amorphous Si54Bi31N15 oxide was studied in ML-r2SCAN meta-GGA (remark: a learned potential made the glass), where its total dielectric constant (electronic + ionic) equals 10.
a-Hf$_{0.65}$Ta$_{0.15}$Sc$_{0.14}$Y$_{0.06}$O$_{1.613}$N$_{0.241}$ was studied in ML-r2SCAN meta-GGA (remark: a learned potential made the glass), where its total dielectric constant (electronic + ionic) equals 21.
Within ML-r2SCAN meta-GGA, a-Sr$_{31}$Ta$_{20}$Si$_5$Se$_{44}$ (remark: a learned potential made the glass) is found to have a total dielectric constant (electronic + ionic) of 15.
Within ML-r2SCAN meta-GGA, a-Ge$_{47}$As$_{24}$Sb$_3$Te$_{26}$ (remark: a learned potential made the glass) is found to have a total dielectric constant (electronic + ionic) of 27.